Estimated by a model fitted to DFT

Calculations on the 1NN complex of the Mg-on-Hf substitution with an extra F atom between lattice sites in HfZrO4 (space group Pc) (an ordered alloy) with ML-HSE06 (remark: shallow levels aren't counted) yield a -1/-3 level relative to the VBM of 1.81 eV. Calculations on Re_Si + V_Si complex in TiSi2 (C54) with ML-predicted r2SCAN yield a migration barrier of 1.93 eV. Calculations on hafnium migration by the vacancy mechanism in Y2O3 (space group Ia-3) (bixbyite, on Y's site, paired with a vacancy of Y, charge -2) with ML-predicted HSE06 yield a long-range migration barrier of 3.17 eV. Calculations on migration of interstitial N in GaP (space group F-43m) (zinc-blende, charge 0) with ML-r2SCAN yield a diffusion barrier of 1.36 eV. Calculations on the Ga-on-As substitution next to Cd occupying one Ga site in zinc-blende GaAs (space group F-43m) with ML-HSE06 yield a complex binding energy for total charge -2 of -0.18 eV. Calculations on mobile interstitial Cd, q = +2 in HfO2 (space group Pca21) (polar orthorhombic) with surrogate HSE06 yield a migration enthalpy of 1.59 eV. With ML-estimated HSE06, we obtain for the 1NN complex of the O-on-C substitution with one Ga atom in place of a host C atom in diamond (remark: shallow levels aren't counted) a 0/-1 level, VBM-referenced of 3.05 eV. With estimated HSE06, we obtain for the O_i defect as a nearest neighbour of one S atom in place of a host Ge atom in alpha-Ge an energy released by the reaction S_Ge(0) + O_i(0) → S_Ge–O_i(0) of 0.62 eV. Calculations on Ta_C–V_C pair in the -1 charge state in SiC (space group F-43m) (3C) with estimated r2SCAN yield an energy barrier for diffusion (excluding formation) of 4.56 eV. With surrogate HSE06, we obtain for a N interstitial beside a H atom at an interstitial site in w-AlN a binding energy (positive if they attract) (H_i(+1) + N_i(-1) → H_i–N_i(0)) of 2.5 eV. With ML-HSE06, we obtain for Si substituting for Ge and the Al_Ge substitutional defect side by side in alpha-quartz GeO2 (remark: shallow levels aren't counted) a transition level above valence band (0/-1) of 1.65 eV. Calculations on a complex of a Bi_Si substitution and Sc substituting for Si in silicon with estimated HSE06 (remark: shallow levels aren't counted) yield a E(+1/0) − E_VBM of 0.02 eV. With ML-HSE06, we obtain for the C_In substitutional defect paired with Be substituting for In at nearest-neighbour distance in c-In2O3 a binding energy (positive if they attract) (Be_In(-1) + C_In(+1) → Be_In–C_In(0)) of 0.89 eV. Calculations on Zr on Al's site next to interstitial N in α-Al2O3 with ML-HSE06 yield a binding energy of the pair in charge state 0 of 1.54 eV. With surrogate HSE06, we obtain for Ca in place of one In atom paired with a P atom occupying an O site in crystalline InGaZnO4, with Ga and Zn ordered in rows a binding energy (attraction positive) for Ca_In(-1) + P_O(0) → Ca_In–P_O(-1) of -0.05 eV. With ML-estimated HSE06, we obtain for the 1NN complex of Ti occupying one Zr site with the Ti-on-Zr substitution in monoclinic ZrO2 a reaction energy gain for Ti_Zr(-1) + Ti_Zr(-1) → Ti_Zr–Ti_Zr(-2) of -0.11 eV. With surrogate HSE06, we obtain for Te on O's site next to interstitial K in alpha-quartz SiO2 (space group P3221) (remark: shallow levels aren't counted) a ε(+1/-1) measured down from the conduction band edge of 1.72 eV. With ML-HSE06, we obtain for substitutional Ga on the P site as a nearest neighbour of substitutional Si on the In site in zinc-blende InP (space group F-43m) (remark: shallow levels aren't counted) a +2/+1 level relative to the VBM of 0.16 eV. With estimated HSE06, we obtain for the As_Zn-Ni_i pair in zinc-blende ZnS a binding energy of the complex formed via As_Zn(-1) + Ni_i(0) → As_Zn–Ni_i(-1) of 0.62 eV. Calculations on a magnesium atom occupying a molybdenum site next to a Mn_i interstitial in bulk 2H-MoS2 with ML-estimated HSE06 yield a binding energy of the neutral pair of 3.61 eV. Calculations on the nearest-neighbour pair of S on the N sublattice and the W-on-Ga substitution in wurtzite GaN with ML-estimated HSE06 (remark: shallow levels aren't counted) yield a distance of the +1/0 level below the conduction band of 0.08 eV. Calculations on Zn on B's site next to interstitial Cr in hexagonal BN with ML-HSE06 (remark: shallow levels aren't counted) yield a location of ε(+1/0) above the valence band edge of 3.12 eV. With estimated HSE06, we obtain for Te_O + V_O complex in charge state 0 in HfSiO4 (zircon-type) an activation energy for migration of 4.33 eV. With estimated HSE06, we obtain for Nb at a site normally held by W directly beside an interstitial Fe atom in 2H-WSe2 (space group P63/mmc) a binding energy of the complex formed via Nb_W(-1) + Fe_i(+1) → Nb_W–Fe_i(0) of 0.46 eV. Calculations on Y on the Mg sublattice and the B_Mg substitutional defect side by side in MgO (space group Fm-3m) with surrogate HSE06 yield a binding energy (positive if they attract) (B_Mg(-1) + Y_Mg(+1) → B_Mg–Y_Mg(0)) of 1.23 eV. With estimated HSE06, we obtain for Mg substituting for Si with the N interstitial as its nearest neighbour in zinc-blende SiGe (space group F-43m) (an ordered alloy) an energy gain upon Mg_Si(-2) + N_i(0) → Mg_Si–N_i(-2) of 0.39 eV. Calculations on substitutional Hf on the Sn site and Ag at a site normally held by Sn on neighbouring sites in romarchite (SnO) with ML-predicted HSE06 yield a charge-conserving binding energy for Ag_Sn(+1) + Hf_Sn(0) → Ag_Sn–Hf_Sn(+1) of 0.16 eV. With ML-estimated r2SCAN, we obtain for Mo on Cd moving with a neighbouring V_Cd carrying total charge 0 in zinc-blende CdTe a migration barrier of 1.54 eV. With surrogate HSE06, we obtain for interstitial vanadium diffusion in cubic CaF2 (space group Fm-3m, no. 225) (fluorite-type, q = 0) a migration barrier of 1.31 eV. Calculations on the +1 state of F_i in SrTiO3 (space group I4/mcm) (tetragonal) with ML-predicted r2SCAN yield an activation energy for migration of 1.68 eV. With ML-estimated HSE06, we obtain for Fe at a Ga site paired with Fe substituting for Ga in β-Ga2O3 (space group C2/m) a binding energy (positive if they attract) (Fe_Ga(0) + Fe_Ga(+1) → Fe_Ga–Fe_Ga(+1)) of 0.13 eV. With ML-estimated HSE06, we obtain for a complex of a single Mg atom replacing La and substitutional Zr on the La site at nearest-neighbour separation in hexagonal La2O3 a E_B (neutral) of 4.38 eV.